Estimates for ideal, clean interfaces

ML-r2SCAN+rVV10 predicts that W (111) [Im$\bar{3}$m] on top of cubic SrMg (111) has a separation work of 2.73 J/m2.
ML-r2SCAN+rVV10 gives monoclinic TaAs$_{2}$ (10$\bar{1}$) on top of cubic InSb (110) (remark: this method failed a lab check: work of separation) a separation work of 0.64 J/m2.
ML-r2SCAN+rVV10 predicts that cubic ScS (100) on top of tetragonal SnO (001) (remark: this method failed a lab check: work of separation) has a separation work of 0.93 J/m2.
ML-r2SCAN+rVV10 gives cubic Mg$_{2}$GeO$_{4}$ (110) on top of hexagonal CuAlO$_{2}$ (10$\bar{1}$0) a separation work of 1.01 J/m2.
ML-r2SCAN+rVV10 gives P-4m2 InGaP2(112) [zincblende (110)] on P63/mmc MoS2(0001) a separation work of 0.26 J/m2.
ML-r2SCAN+rVV10 predicts that hexagonal Ta$_{2}$AlC (0001) on top of tetragonal FePt (001) has a separation work of 6.03 J/m2.
ML-r2SCAN+rVV10 gives R-3m PdCoO2(01-15) on Pm-3n Nb3Ge(100) a separation work of 4.54 J/m2.
ML-r2SCAN+rVV10 predicts that cubic HfN (100) on top of cubic LaN (100) (remark: this method failed a lab check: work of separation) has a separation work of 1.97 J/m2.
ML-r2SCAN+rVV10 predicts that cubic InTe (111) on top of hexagonal LaCu$_{2}$ (10$\bar{1}$0) has a separation work of 2.1 J/m2.
ML-r2SCAN+rVV10 gives Fm-3m YH2(111) on P4/nmm BaHCl(001) (remark: this method failed a lab check: work of separation) a separation work of 0.32 J/m2.
ML-r2SCAN+rVV10 gives Fm-3m Au(110) on I4/mcm CsN3(101) (remark: this method failed a lab check: work of separation) a separation work of 0.56 J/m2.
ML-r2SCAN+rVV10 gives orthorhombic Cu$_{3}$Al (100) on top of cubic ScB$_{12}$ (111) a separation work of 4.24 J/m2.
ML-r2SCAN+rVV10 gives rhombohedral PtCoO$_{2}$ (11$\bar{2}$0) on top of tetragonal Zr$_{3}$GeO$_{8}$ (101) (remark: this method failed a lab check: work of separation) a separation work of 2.28 J/m2.
ML-r2SCAN+rVV10 gives orthorhombic Cu$_{3}$Al (001) on top of orthorhombic CdP$_{2}$ (100) (remark: this method failed a lab check: work of separation) a separation work of 1.28 J/m2.
ML-r2SCAN+rVV10 predicts that cubic LaTe (100) on top of tetragonal In (001) has a separation work of 1.27 J/m2.
ML-r2SCAN+rVV10 predicts that cubic NiAl (110) on top of orthorhombic RuB$_{2}$ (100) has a separation work of 3.73 J/m2.
ML-r2SCAN+rVV10 gives the Mo-terminated Mo$_{2}$B (001) (CuAl2 structure)/Ni (001) interface (remark: this method has passed no lab check, and failed one on pairs that react) an ideal work of separation (W$_{sep}$) of 4.84 J/m2.
ML-r2SCAN+rVV10 predicts that orthorhombic Ga (111) on top of hexagonal Hf$_{2}$S (10$\bar{1}$0) has a separation work of 2.19 J/m2.
ML-r2SCAN+rVV10 predicts that hexagonal Ta$_{2}$AlC (0001) on top of rhombohedral AlF$_{3}$ (0001) (remark: this method failed a lab check: work of separation) has a separation work of 1.39 J/m2.
ML-r2SCAN+rVV10 gives hexagonal Zr$_{5}$Si$_{3}$ (10$\bar{1}$0) on top of cubic CoAl (110) a separation work of 4.03 J/m2.
ML-r2SCAN+rVV10 gives the SrMoO$_{3}$ (110) (cubic perovskite structure)/Mg (0001) interface (remark: this method has passed no lab check, and failed one on pairs that react) an ideal work of separation (W$_{sep}$) of 1.48 J/m2.
ML-r2SCAN+rVV10 predicts that hexagonal BaAg$_{5}$ (11$\bar{2}$1) on top of tetragonal W$_{5}$Si$_{3}$ (101) has a separation work of 2.62 J/m2.
ML-r2SCAN+rVV10 predicts that P6422 TaSi2(10-10) on Fm-3m RbCl(110) (remark: this method failed a lab check: work of separation) has a separation work of 0.99 J/m2.
ML-r2SCAN+rVV10 predicts that Fd-3m ZrW2(100) on I-4 ZnGa2Se4(100) (remark: this method failed a lab check: work of separation) has a separation work of 2.91 J/m2.
ML-r2SCAN+rVV10 gives cubic Rh (100) on top of tetragonal TiGa$_{3}$ (112) a separation work of 4.9 J/m2.
ML-r2SCAN+rVV10 gives C2/m Pt3Si(10-1) on Fm-3m Xe(111) (remark: this method failed a lab check: work of separation) a separation work of 0.28 J/m2.
ML-r2SCAN+rVV10 gives tetragonal Ir$_{3}$Si (001) on top of tetragonal Zr$_{3}$GeO$_{8}$ (001) (remark: this method failed a lab check: work of separation) a separation work of 1.8 J/m2.
ML-r2SCAN+rVV10 gives P6/mmm ScB2(11-20) on F-43m ZnS(100) (remark: this method failed a lab check: work of separation) a separation work of 1.94 J/m2.
ML-r2SCAN+rVV10 gives P-6m2 ZrTe(10-11) on P63/mmc Pt2Si3(0001) a separation work of 2.6 J/m2.
ML-r2SCAN+rVV10 gives orthorhombic OsP$_{2}$ (010) on top of hexagonal BN (0001) a separation work of 0.34 J/m2.
ML-r2SCAN+rVV10 predicts that orthorhombic GaO$_{2}$H (100) on top of tetragonal Cu$_{2}$HgSiTe$_{4}$ (110) has a separation work of 0.36 J/m2.
ML-r2SCAN+rVV10 gives P63/mmc La(0001) on Cmcm FeAl6(001) a separation work of 2.64 J/m2.